Estimated by a model fitted to DFT

Formula, Space group, System, Theory, Remark, Result
wurtzite GaN, -, substitutional O on the N site adjacent to Lu on the Ga sublattice, estimated HSE06, -, E_B (neutral) 0.39 eV
4H-SiC, P63mc, B on C's site next to interstitial N, surrogate HSE06, -, complex binding energy for total charge -2 -0.34 eV
BN, F-43m, "Pd on interstitial sites carrying total charge 0, zinc-blende", ML-estimated HSE06, -, migration energy 1.02 eV
alpha-quartz SiO2, -, single Si interstitial in the first coordination shell of an extra Cr atom between lattice sites, surrogate HSE06, -, defect-pair binding energy for Cr_i(+1) + Si_i(+1) → Cr_i–Si_i(+2) 0.92 eV
silicon, -, C(i) in charge state +2, surrogate r2SCAN, -, migration enthalpy 0.84 eV
zinc-blende GaAs, -, complex of Li substituting for Ga and Mn at a Ga site, estimated HSE06, shallow levels aren't counted, E_C − ε(-1/-2) 0.72 eV
bixbyite In2O3, -, Zn_In-Ni_i complex, surrogate HSE06, shallow levels aren't counted, +2/+1 ionization level above the VBM 0.06 eV
2H-WSe2, -, Sn occupying one W site and O at a site normally held by Se on neighbouring sites, estimated HSE06, -, pair binding energy (O_Se(0) + Sn_W(-2) → O_Se–Sn_W(-2)) 0.3 eV
rock-salt MgO, -, complex of P at a Mg site and Sc in place of one Mg atom, surrogate HSE06, shallow levels aren't counted, E_C − ε(-1/-2) 0.38 eV
rutile SnO2, -, interstitial Na atom immediately neighbouring B on the Sn sublattice, surrogate HSE06, shallow levels aren't counted, thermodynamic +2/+1 level above the valence band 0.12 eV
Si2N2O, -, "interstitially diffusing Ar with charge -2, orthorhombic", surrogate HSE06, -, migration barrier 1.22 eV
zinc-blende SiGe, F-43m, "Pt on the Ge sublattice next to substitutional Nb on the Ge site, an ordered alloy", ML-predicted HSE06, -, binding energy (positive if they attract) (between neutral defects) 0.66 eV
"Hf0.5Zr0.5O2 in hafnia's polar orthorhombic form, with Hf and Zr in alternate (001) planes", -, first-neighbour pair formed by the Cr_i defect and a single P atom replacing Hf, ML-estimated HSE06, -, defect-pair binding energy for P_Hf(-1) + Cr_i(-1) → P_Hf–Cr_i(-2) 1.65 eV
beta-Si3N4, -, nearest-neighbour pair of Zn occupying one Si site and the Na-on-Si substitution, ML-predicted HSE06, shallow levels aren't counted, (-3/-4) level measured from the valence band maximum 2.99 eV
BeO, P63mc, "migration of interstitial S, wurtzite, charge 0", ML-estimated r2SCAN, -, migration barrier 1.51 eV
monoclinic ZrO2, P21/c, Ga on the Zr sublattice as a nearest neighbour of Mn at a site normally held by Zr, ML-estimated HSE06, -, neutral complex dissociation energy 0.76 eV
quartz-type GeO2, -, interstitial Co next to interstitial K, ML-predicted HSE06, shallow levels aren't counted, "+2/0 level, VBM-referenced 3.9 eV"
wurtzite ZnO, P63mc, substitutional Ag on the Zn sublattice paired with an As_O substitution, surrogate HSE06, -, binding energy (positive if they attract) (Ag_Zn(-1) + As_O(0) → Ag_Zn–As_O(-1)) 0.59 eV
zinc-blende InP, -, nearest-neighbour configuration of a single As atom replacing In and a single P vacancy, ML-predicted HSE06, -, pair binding energy (As_In(+1) + v_P(+1) → As_In–v_P(+2)) 0.69 eV
"crystalline InGaZnO4, with Ga and Zn ordered in rows", -, complex of Be in place of one In atom and a Li_Zn substitution, ML-estimated HSE06, shallow levels aren't counted, transition level above valence band (0/-1) 0.9 eV
"In0.5Ga0.5As, with In and Ga in alternate (001) planes (the real alloy is mostly random)", -, Nb on Ga's site next to a vacancy of Ga, estimated HSE06, -, binding energy for E_F pinned at the conduction band's bottom 0.92 eV
monoclinic HfO2, -, "Ti on interstitial sites, q = +3", ML-predicted r2SCAN, -, energy barrier for diffusion (excluding formation) 2.66 eV
theta-Al2O3, C2/m, Sc in place of one Al atom paired with a Li atom at an interstitial site, ML-estimated HSE06, -, defect-pair binding energy for Sc_Al(0) + Li_i(+1) → Sc_Al–Li_i(+1) 0.08 eV
monoclinic Ga2O3, -, complex of Cl at an interstitial site and the Lu_Ga substitutional defect at nearest-neighbour separation, ML-predicted HSE06, shallow levels aren't counted, ε(+1/0) above the valence band maximum 2.68 eV
cubic BAs, F-43m, substitutional Mn on the B site and one F atom in place of a host As atom on neighbouring sites, ML-HSE06, -, pair binding energy (F_As(+2) + Mn_B(0) → F_As–Mn_B(+2)) 1.13 eV
TiN, Fm-3m, "Al migration by the vacancy mechanism, rock-salt, on N's site, paired with a vacancy of N", estimated r2SCAN, -, hopping barrier for long-range diffusion 3.88 eV
bixbyite Y2O3, -, diffusing Co interstitials [+2], surrogate r2SCAN, -, migration barrier 1.08 eV
GaP, -, "vacancy-assisted Sr on Ga sites (with V_Ga) in the -4 charge state, zinc-blende", ML-estimated r2SCAN, -, migration barrier 2.43 eV
wurtzite AlN, -, As substituting for N next to a Ge_Al substitution, surrogate HSE06, shallow levels aren't counted, transition level above valence band (+2/+1) 0.55 eV
CaF2, Fm-3m, complex of the V_F defect and a single Sn atom replacing Ca at nearest-neighbour separation, estimated HSE06, -, defect-pair binding energy for Sn_Ca(0) + v_F(+1) → Sn_Ca–v_F(+1) 0.55 eV
Y3Al5O12, Ia-3d, "Ge_i in charge state +4, garnet", ML-r2SCAN, -, migration barrier 1.43 eV
C, Fd-3m, Pt_C-F_i pair, ML-estimated HSE06, -, stabilization energy of the pair in Pt_C(+1) + F_i(-1) → Pt_C–F_i(0) 2.45 eV